Neural-network predictions for materials that may not exist

C18H17FMn2O (space group P-1) / ML-r2SCAN + SOC / conduction spin splitting coefficient α 0.0000 eV Å
FrRb5ScGaO6 (space group Fd-3m) / ML-r2SCAN + SOC / conduction spin splitting coefficient α 0.0000 eV Å
Ge2OS2 (space group Cc) / ML-r2SCAN + SOC / conduction spin splitting coefficient α 0.1336 eV Å
YLu2W3N9 (space group Cm) / ML-r2SCAN + SOC / conduction spin splitting coefficient α 0.1632 eV Å
Rb2PSb2 (space group P21/c) / ML-r2SCAN + SOC / conduction spin splitting coefficient α 0.0000 eV Å
Ra3(AsO4)2 (space group R-3m) / ML-r2SCAN + SOC / conduction spin splitting coefficient α 0.0000 eV Å
K4CdCl6 (space group R-3c) / ML-r2SCAN + SOC / conduction spin splitting coefficient α 0.0000 eV Å
Ho2Ti2O7 pyrochlore / ML-r2SCAN + SOC / conduction spin splitting coefficient α 0.0000 eV Å
KSrVSe4 (space group P21/m) / ML-r2SCAN + SOC / conduction spin splitting coefficient α 0.0000 eV Å
Sr2Cu3Pb5O10 (space group P-1) / ML-r2SCAN + SOC / conduction spin splitting coefficient α 0.0000 eV Å
WOBr4 (space group R-3) / ML-r2SCAN + SOC / conduction spin splitting coefficient α 0.0000 eV Å
Sr4ScSbO8 (space group Cmmm) / ML-r2SCAN + SOC / conduction spin splitting coefficient α 0.0000 eV Å
La4Sc2Ag2Te5O5 (space group Pnma) / ML-r2SCAN + SOC / conduction spin splitting coefficient α 0.0000 eV Å
C13H9ClN2 (space group P-1) / ML-r2SCAN + SOC / conduction spin splitting coefficient α 0.0000 eV Å
Hg7InS6Cl5 (space group P-1) / ML-r2SCAN + SOC / conduction spin splitting coefficient α 0.0000 eV Å
Tl3In2I5 (space group C2/m) / ML-r2SCAN + SOC / conduction spin splitting coefficient α 0.0000 eV Å
H2C2O3 (space group R-3) / ML-r2SCAN + SOC / conduction spin splitting coefficient α 0.0000 eV Å
SiF3 (space group P42/mcm) / ML-r2SCAN + SOC / conduction spin splitting coefficient α 0.0000 eV Å
Li2MgSnSe4 (space group P212121) / ML-r2SCAN + SOC / conduction spin splitting coefficient α 0.0750 eV Å
ordered K0.5Rb0.5CdGa3O6 (space group Pc) / ML-r2SCAN + SOC / conduction spin splitting coefficient α 0.0667 eV Å
Tl2CuInF6 (space group P1) / ML-r2SCAN + SOC / conduction spin splitting coefficient α 0.2215 eV Å
AgGa2O2(NbO4) (space group C2/c) / ML-r2SCAN + SOC / conduction spin splitting coefficient α 0.0000 eV Å
ordered Na0.25Li0.75O (space group P42/mnm) / ML-r2SCAN + SOC / conduction spin splitting coefficient α 0.0000 eV Å
Ba3Rh2O6 (space group R-3c) / ML-r2SCAN + SOC / conduction spin splitting coefficient α 0.0000 eV Å